formula & space group & system & functional & remark & result \\
\hline
MgTe (magnesium telluride) & P6$_{3}$mc & (10$\bar{1}$0) slab & ML-r2SCAN+rVV10 & - & ionization energy 6.13 eV \\
Pnma GdScO$_{3}$(001)/Fddd Sc$_{2}$S$_{3}$(001) junction & - & - & ML-r2SCAN+rVV10 with HSE06 band edges & 4f levels left out & valence offset (film less substrate) -1.31 eV \\
Mn$_{10}$AlSi$_{9}$N$_{20}$ & I$\bar{4}$ & neutral vacant N site ($\mathrm{Va_{N}}$), nitrogen-rich environment & ML-r²SCAN & - & formation energy 2.70 eV \\
a-Sn-Hf-Ga-O (cation ratio Sn:Hf:Ga = 50:29:21) & - & - & ML-r2SCAN+rVV10 & a learned potential made the glass & density 7.20 g/cm³ \\
La$_{7}$Zn$_{16}$Ga$_{8}$ & R3m & - & ML-r²SCAN & - & estimated band gap 0.00 eV \\
RbIn$_{2}$Ga & Pnma & (100) slab & ML-r2SCAN+rVV10 & - & work function 2.57 eV \\
Cd0.0625Mg0.9375Se/Hg0.6875Mg0.3125S on GaP0.375Sb0.625(001) & - & - & ML-HSE06+SOC & this method failed a lab check & hole barrier from the first layer into the second -0.44 eV \\
La$_{3}$Ni$_{4}$Al$_{2}$ & C2/m & - & ML-r²SCAN & - & shear modulus 20.7 GPa \\